A fitted model's guesses for materials that may not exist:

[ML-r2SCAN] tetragonal Ti8N9 [I4/mmm]: plasma energy ħω_p (r2SCAN) = 4.92 eV
[ML-r2SCAN] triclinic Li3CaTa3O6F8 [P1]: CBM effective mass = 2.42 m0
[ML-r2SCAN] tetragonal La2Pt4Ge3P [P-4m2], (001) face: work function = 4.21 eV
[ML-SCAN] Cu2Mg7O9 [P-1]: formation energy = -2.45 eV atom⁻¹
[ML-r2SCAN] Y2Pt6CuB [R-3m]: predicted band gap = 0.00 eV
[ML-r2SCAN] GaN (0001)/LuB2 interface: interface energy = -0.18 J/m^2
[an ML model of the study of adsorption in HSE06+D4 (starting from r2SCAN+rVV10's structures)] tetragonal TiTaRhPt [I-4m2], (114) face: ΔE_S* (HSE06+D4) = -3.17 eV
[ML-r2SCAN+rVV10] F-43m ZnSe(100) on P-3m1 Tm2O2S(01-11) (remark: this method failed a lab check): work of interfacial separation = 0.75 J/m^2
[ML-HSE06 + spin-orbit coupling] In0.6875Al0.3125As0.3125Sb0.6875–Al0.1875In0.8125As heterointerface, pseudomorphic on GaSb(001) (remark: this method failed a lab check): valence band offset (In0.6875Al0.3125As0.3125Sb0.6875 relative to In0.8125Al0.1875As) = 0.50 eV
[ML-r2SCAN+rVV10] Ca4As2O (001) [I4/mmm]/Mg3Nb6O11 (0001) [P-3m1] (remark: this method failed a lab check): work of interfacial separation = 1.56 J/m^2
[ML-r2SCAN+rVV10] orthorhombic Ba2GdInSe5 [Cmc2_1] (remark: without LO-TO splitting): highest-frequency Γ mode without LO–TO splitting = 240 cm^-1
[ML-r2SCAN] tetragonal SrLaFeTiSiC3 [P4/nmm]: formation energy = -0.38 eV atom⁻¹
[ML-r2SCAN+rVV10] tetragonal BeZnSi2P4 [I-4]: lattice contribution to the thermal conductivity at room temperature (directional average, single isotope per element, r2SCAN + BTE) = 44 W/(m K)
[ML-r2SCAN+U+rVV10] cubic FeMo2O4 [Fd-3m], (100) face: valence band maximum below the vacuum level = 4.17 eV
[ML-r2SCAN] triclinic Ba4YScTa2O12 [P-1]: mh* = 3.3 m0
[ML-r2SCAN] triclinic Zn(OH)2 [P1]: bulk modulus B = 38.2 GPa
[ML-r2SCAN] tetragonal Ta4MoSb4 [I4/m]: rigidity modulus = 56 GPa
[ML-r2SCAN] triclinic CsSr4YAs4 [P-1], at 300 K: lattice thermal conductivity κ_pure of isotopically pure material = 0.75 W/(m K)
[an ML model of a dielectric-dependent hybrid + spin-orbit coupling] β-Al0.5Ga1.5O3/β-Al1.25In0.25Ga0.5O3 on β-Al1.5Ga0.5O3(001) (remark: this method failed a lab check): conduction band offset (β-Al1.25In0.25Ga0.5O3 relative to β-Al0.5Ga1.5O3) = 0.22 eV
[ML-r2SCAN] orthorhombic Au3Mg2Pt3In [Amm2]: plasma frequency ωp = 5.72 eV
[ML-r2SCAN] cubic Ir [Fm-3m], Cu in dilute solid solution: solution energy referenced to the solute's elemental chemical potential = 0.48 eV
[ML-r2SCAN and r2SCAN+rVV10] Te3As2Se [Cm]: high-frequency relative permittivity = 27.3
[ML-r2SCAN+D4] hexagonal Sc4AtC2Br3 [P-6m2], (11-20) face: valence band maximum below the vacuum level = 4.56 eV
[ML-r2SCAN+rVV10 with HSE06 band edges] monoclinic Ca2SbBr [P2_1/c], Sb-site Ni (Ni_Sb) (remark: further charges may be stable): (0/−) charge transition level above the VBM = 0.87 eV
[ML-r2SCAN+U] CuSnO4 [P-1]: rigidity modulus = 57 GPa
[ML-r2SCAN] interface between ScZn and a-ZrO2 (remark: a learned potential made the glass; this method failed a lab check): eWF = 3.64 eV
[ML-HSE06] cubic Cs2TlMoBr6 [Fm-3m]: predicted band gap = 3.16 eV
[ML-r2SCAN] non-crystalline Ga34.6Ta6.1O43.9N15.4 (remark: a learned potential made the glass): ΔE_form = -1.92 eV atom⁻¹
[ML-r2SCAN] rhombohedral Zn3FeInO6 [R3m], (10-17) face: surface formation energy = 1.26 J/m^2
[ML-r2SCAN] Au2IrO3 [C2/m], (001) surface: surface formation energy = 0.72 J/m^2
[ML-r2SCAN+rVV10 with HSE06 band edges] Cu2HgGeS4 (110) [I-42m]/Si (111) [Fd-3m] interface: valence band offset (Cu2HgGeS4 relative to Si) = -0.27 eV
[ML-HSE06] non-crystalline germanium-arsenic-antimony-selenium (19 at.% Ge, 25 at.% As, 14 at.% Sb and 42 at.% Se) (remark: a learned potential made the glass): predicted band gap Eg excluding band-tail states = 1.78 eV